Provenance: each value below was estimated by a machine-learned model emulating the named method, and none was calculated or measured. Some random noise has been added.

The estimated hybrid DFT (HSE06) number for the binding energy (positive if they attract) (between neutral defects) of Br on O's site next to Y on Sn's site in rutile SnO2 (P42/mnm) is about 2.8 eV.
According to estimated r²SCAN+rVV10, the work of separation for Cu(111) on SrO-terminated SrTiO3(001) with an amount of F equivalent to 0.47 ML where the two meet (remark: this method failed a lab check: a work of adhesion's change between two substrates) equals 1.22 J m⁻².
The estimated DFT (r2SCAN) result for the minimum segregation energy (interface minus semiconductor interior, at the most favourable site) of a single W interstitial at the interface that Si(001) forms with amorphous Ge0.1Si0.9O2 (remark: an idealized interface; a learned potential made the glass) is 0.0 eV.
For Si containing the Ti interstitial attached to a vacancy decorated with one Sb on adjacent substitutional sites, we find the estimated hybrid DFT (HSE06) interstitial trapping energy (energy before capture minus energy after, neutral charge states throughout) to be about 2.58 eV.
For the Ag(001)/Nb2O5(111) junction incorporating 6.0e14 F atoms per square centimetre (remark: not checked against measurements), we find the estimated DFT (r2SCAN) work of separation (relaxed, with the impurity staying on whichever surface gives the lower energy) to be 0.80 J m⁻².
Property: E_bind (positive means attraction) for neutral pair from neutral constituents; system: interstitial Cr next to interstitial Li in zinc-blende ZnS (F-43m); estimated hybrid DFT (HSE06) value: about 0.35 eV.
The estimated hybrid DFT (HSE06) data give the binding energy (positive if they attract) (between neutral defects) for a pair made of an interstitial Ti atom and vanadium at a substitutional site in germanium (Ge) as 1.9 eV.
The pairing energy (neutral pair from neutral constituents, energy cost of separating the pair) for the complex formed by Cl on the Se site and Si on the Se site in zinc monoselenide, according to estimated hybrid DFT (HSE06), is 2.1 eV.
The interfacial work of separation (both surfaces relaxed, impurity retained by the one that binds it more strongly) for Cu(001) on B-terminated TiB2(0001) with C impurities at 5.1e14 cm⁻² between them (remark: not checked against measurements), according to estimated DFT (r2SCAN), is 2.7 J m⁻².
Within estimated hybrid DFT (HSE06), the stepwise interstitial binding energy for a single Al4V defect in diamond-cubic Ge (Fd-3m) with one Cl atom in an interstitial position attached (remark: all defects neutral) comes to about 4.9 eV.
